# Properties predicted by machine learning (not simulated directly)

| Compound | Functional | Mass density ρm [g cm⁻³] |
|---|---|---|
| non-crystalline Al0.68Sc0.13Ta0.1Si0.09O1.645 | an ML model of a learned potential | 3.68 |
| non-crystalline silicon aluminum oxynitride (Al/(Si+Al) = 0.22, N/(N+O) = 0.18) | an ML model of a learned potential | 2.49 |
| non-crystalline tantalum silicon oxynitride (Si/(Ta+Si) = 0.5, N/(N+O) = 0.08) | an ML model of a learned potential | 4.69 |
| amorphous Si56Sr35Y9 oxide | an ML model of a learned potential | 3.42 |
| non-crystalline silicon tantalum aluminum oxynitride (Ta/(Si+Ta+Al) = 0.37, Al/(Si+Ta+Al) = 0.21, N/(N+O) = 0.3) | an ML model of a learned potential | 4.81 |
| non-crystalline Ga0.09As0.18S0.73 | an ML model of a learned potential | 2.67 |
| non-crystalline As0.31Sb0.42S0.27 | an ML model of a learned potential | 4.91 |
| amorphous Te48Y40Mg12 oxide | an ML model of a learned potential | 4.80 |
| amorphous As47Si10Se43 | an ML model of a learned potential | 3.95 |
| amorphous Sb22Ge27Si14Se37 | an ML model of a learned potential | 4.53 |
| non-crystalline silicon scandium lanthanum titanium oxynitride (Sc/(Si+Sc+La+Ti) = 0.31, La/(Si+Sc+La+Ti) = 0.24, Ti/(Si+Sc+La+Ti) = 0.1, N/(N+O) = 0.4) | an ML model of a learned potential | 4.29 |
| non-crystalline strontium silicon aluminum oxynitride (Si/(Sr+Si+Al) = 0.37, Al/(Sr+Si+Al) = 0.18, N/(N+O) = 0.37) | an ML model of a learned potential | 3.69 |